Within ML-r²SCAN+rVV10, bilayer Nb2NiO6 (remark: this method failed a lab check) is found to have a work of separation of 0.427 J/m2.
Within ML-r²SCAN+rVV10, a film of niobium(110) on lanthanum oxybromide (001) (remark: this method failed a lab check) is found to have a work of separation of 0.57 J/m2.
MoPt2Mg [Fm-3m] was studied in ML-r²SCAN, where its bulk modulus B_0 equals 200 GPa.
Within ML-r²SCAN, Ni4ZrSi2 [P42/mnm] is found to have a predicted bandgap energy of 0.00 eV.
Within ML-r²SCAN, Nb2GeZr2 [Immm] is found to have a modulus of rigidity of 52 GPa.
Within ML-r²SCAN, GaZnNaS3 (001) [C2221] is found to have a specific surface energy of 0.49 J/m2.
Within ML-HSE06 with spin–orbit coupling, the Hg0.6875Zn0.3125S/Al0.75Ga0.25As0.625P0.375 interface on AlAs0.5625P0.4375(001) (remark: this method failed a lab check) is found to have a valence band offset ΔE_v (positive if lower in Al0.75Ga0.25As0.625P0.375) of -0.26 eV.
Within ML-r²SCAN, Ga and Ni on each other's sites in CrNi2Ga2 [C2] (charge: 0) is found to have a total energy change on exchanging the positions of two nearby atoms of 0.83 eV.
the Al0.9375Ga0.0625As/In0.125Al0.875As0.75P0.25 interface on AlAs(001) was studied in ML-HSE06 with spin–orbit coupling (remark: this method failed a lab check), where its conduction band offset ΔE_c (positive if lower in Al0.9375Ga0.0625As) equals -0.06 eV.
Within ML-r²SCAN, Al5NiCo4 [P4/mmm] is found to have a modulus of rigidity of 122 GPa.
amorphous germanium magnesium oxynitride (Ge0.79Mg0.21O1.659N0.087) was studied in ML-r²SCAN (remark: a learned potential made the glass), where its DC dielectric constant equals 8.0.
Within ML-r²SCAN, K2SO3 (dipotassium sulfite) [P-3] is found to have a modulus of rigidity of 14.5 GPa.